Machine-learning estimates, not calculations

Crystal  Symmetry  System  Functional  Remark  Result
SiGe, ordered as zinc blende (the real alloy is random)  -  As_Ge-C_Si complex  surrogate HSE06  shallow levels aren't counted  position of the 0/-1 level above the VBM 0.96 eV
3C-SiC  -  extra O atom between lattice sites and the Na-on-C substitution on neighbouring sites  surrogate HSE06  -  binding energy of the neutral pair 1.72 eV
bulk 2H-MoS2  -  Mn_Mo substitution next to a tin atom occupying a molybdenum site  ML-estimated HSE06  shallow levels aren't counted  0/-1 thermodynamic level (from VBM) 0.27 eV
bixbyite In2O3  -  Ge_In-N_i complex  surrogate HSE06  -  binding energy, neutral complex from neutral partners 1.25 eV
bulk 2H-WSe2  -  Ta on the W sublattice immediately neighbouring the Ti-on-W substitution  ML-predicted HSE06  -  binding energy (Fermi level at the valence band's top) 0.09 eV
diamond  -  nearest-neighbor pair of a S_C substitution and a H_C substitution  ML-HSE06  shallow levels aren't counted  transition level below conduction band (-1/-2) 0.61 eV
zinc-blende GaSb  F-43m  Re_Ga-V_Sb complex  estimated HSE06  shallow levels aren't counted  -1/-2 transition level relative to the CBM (downward) 0.02 eV
SnO2  P42/mnm  migration of interstitial C, rutile, charge 0  ML-r2SCAN  -  long-range migration barrier 1.65 eV
YF3  Pnma  S_F–V_F complex in charge state 0, orthorhombic  estimated HSE06  -  energy barrier for diffusion (excluding formation) 1.15 eV
monoclinic ZrO2  -  extra, interstitial N atom next to an O atom at an interstitial site  surrogate HSE06  -  binding energy associated with N_i(+1) + O_i(0) → N_i–O_i(+1) 0.99 eV
ferroelectric orthorhombic HfO2  -  Cd on Hf's site next to Ni on Hf's site  ML-predicted HSE06  -  E_B (neutral) 1.01 eV
wurtzite ZnO  -  scandium in place of one zinc atom beside carbon replacing an oxygen atom  estimated HSE06  -  neutral complex dissociation energy 1.21 eV
zinc-blende AlAs  F-43m  calcium at an aluminum site paired with calcium at an aluminum site  surrogate HSE06  -  binding energy of the -2 complex -0.4 eV
hafnon, HfSiO4  -  interstitially diffusing S, q = 0  ML-estimated r2SCAN  -  energy barrier for diffusion (excluding formation) 0.43 eV
bcc Mo  -  vacancy-mediated O_Mo (V_Mo partner)  ML-r2SCAN  -  hopping barrier for long-range diffusion 1.21 eV
BN  F-43m  F_N substitutional defect directly beside the Lu_B substitutional defect  ML-estimated HSE06  -  binding energy of the neutral pair 2.36 eV
wurtzite GaN  P63mc  single Na interstitial in the first coordination shell of one Be atom in an interstitial position  ML-HSE06  -  fixed-charge binding energy (q = +3) -0.75 eV
2H-WS2  P63/mmc  substitutional tantalum on the tungsten sublattice beside a Nb_W substitution  surrogate HSE06  shallow levels aren't counted  -1/-2 charge-state transition energy above the VBM 0.38 eV
rhombohedral LiTaO3  -  interstitially diffusing Si with charge 0  ML-r2SCAN  -  migration barrier 0.93 eV
ZnS  F-43m  migration of interstitial gallium, zinc-blende, charge +1  ML-predicted r2SCAN  -  rate-limiting migration barrier 0.98 eV
SrTiO3  I4/mcm  +2 state of interstitially diffusing W, tetragonal  ML-estimated r2SCAN  -  kinetic barrier to long-range diffusion 1.85 eV
orthorhombic Si2N2O  -  Hf_Si substitutional defect with a single H interstitial as its nearest neighbour  ML-estimated HSE06  -  charge-conserving binding energy for Hf_Si(0) + H_i(-1) → Hf_Si–H_i(-1) 0.94 eV
β-Si3N4  -  B on Si's site next to Sn on Si's site  ML-predicted HSE06  -  binding energy of the -3 complex -0.59 eV
rhombohedral LaAlO3  -  Be replacing a La atom paired with Y replacing an Al atom  ML-predicted HSE06  -  binding energy of the complex formed via Be_La(+2) + Y_Al(0) → Be_La–Y_Al(+2) 1.02 eV
zinc-blende InP  -  Ge on In's site next to Sb on In's site  ML-estimated HSE06  -  binding energy (positive if they attract) (Ge_In(+1) + Sb_In(+2) → Ge_In–Sb_In(+3)) -0.55 eV
ZnTe  F-43m  migration of interstitial Al, zinc-blende, charge +1  estimated HSE06  -  diffusion barrier 0.98 eV
α-quartz SiO2  -  C_O-P_O complex  ML-estimated HSE06  shallow levels aren't counted  transition level for -1/-3 relative to the VBM 6.8 eV
zircon, ZrSiO4  -  complex of an Al atom occupying a Si site and a Re_Zr substitution  ML-estimated HSE06  shallow levels aren't counted  -1/-2 thermodynamic level below the CBM 0.57 eV
hexagonal La2O3  -  C_La-Ni_i pair  ML-estimated HSE06  -  binding energy at E_F = mid-gap 1.24 eV
TiN  Fm-3m  vacancy-mediated tellurium diffusion, rock-salt, on N's site, paired with a vacancy of N  ML-r2SCAN  -  migration barrier 4.07 eV
monoclinic Ga2O3  -  As at a site normally held by Ga and one S atom in place of a host O atom side by side  ML-estimated HSE06  -  neutral-state association energy 0.28 eV
crystalline InGaZnO4, with Ga and Zn ordered in rows  -  complex of magnesium replacing an indium atom and silicon at a gallium site  ML-estimated HSE06  shallow levels aren't counted  transition level below conduction band (+1/0) 2.76 eV